Surrogate-model predictions

When orthorhombic Cr3C2(001) grown on columbite-type CaNb2O6(100) is calculated with ML-estimated r2SCAN+rVV10 (remark: this method failed a lab check: work of separation), the W_sep is 0.87 J/m².